Surrogate-model predictions

Compound & Theory & Remark & Interface separation energy [J/m2] \\
\hline
CsCl-type LiTl(100) on cubic PtP$_{2}$(110) & surrogate r2SCAN+rVV10 & this method failed a lab check: work of separation & 1.9 \\
tetragonal MnGa(001) on tetragonal CuInS$_{2}$(103) & surrogate r2SCAN+rVV10 & this method failed a lab check: work of separation & 2.4 \\
P4/mbm Hf3Si2(100) on Fm-3m Pt(111) & surrogate r2SCAN+rVV10 & - & 5.6 \\
fcc Pd(111) on antiperovskite Ti$_{3}$AlC(100) & surrogate r2SCAN+rVV10 & - & 4.7 \\
Pnma PdGe(111) on P63/mmc Pm(0001) & surrogate r2SCAN+rVV10 & - & 3.2 \\
Im-3m W(111) on P63/mmc Zn(0001) & surrogate r2SCAN+rVV10 & - & 3.4 \\
CsCl-type TmTl(111) on cubic ZrRu(110) & surrogate r2SCAN+rVV10 & - & 2.8 \\
orthorhombic Ni$_{2}$Ge(001) on orthorhombic IrSi(101) & surrogate r2SCAN+rVV10 & - & 3.6 \\
orthorhombic BaPdS$_{2}$(110) on rhombohedral Sr$_{3}$P$_{2}$O$_{8}$(0001) & surrogate r2SCAN+rVV10 & - & 0.5 \\
rhombohedral MgPdF$_{6}$(01$\bar{1}$2) on orthorhombic AlGaN$_{2}$(010) [wurtzite (10-10)] & surrogate r2SCAN+rVV10 & - & 1.2 \\
rhombohedral LaCuO$_{3}$(01$\bar{1}$2) on hexagonal Pd$_{2}$Ge(10$\bar{1}$0) & surrogate r2SCAN+rVV10 & - & 2.7 \\
AlB2-type ThNi$_{2}$(10$\bar{1}$0) on hexagonal Mo$_{2}$GaC(0001) & surrogate r2SCAN+rVV10 & - & 4.4 \\
FeB-type ZrGe(001) on cubic FeCo(110) & surrogate r2SCAN+rVV10 & - & 3.1 \\
P6/mmm YSi2(11-20) on Fm-3m LiCl(100) & surrogate r2SCAN+rVV10 & this method failed a lab check: work of separation & 0.4 \\
Cmcm FeAl6(100) on I41md NbAs(001) & surrogate r2SCAN+rVV10 & - & 3.9 \\
hcp Lu(10$\bar{1}$0) on rhombohedral Sr$_{3}$P$_{2}$O$_{8}$(01$\bar{1}$5) & surrogate r2SCAN+rVV10 & this method failed a lab check: work of separation & 1.4 \\